P₄Th₃(112̄0) surface [R3̄m, rhombohedral] (from the bulk band edges) was studied in ML-r²SCAN, where its ionization potential equals 4.1 eV.
Within ML-r²SCAN, the (010) surface of La3SnSb [Cmmm] is found to have a work function of 3.3 eV.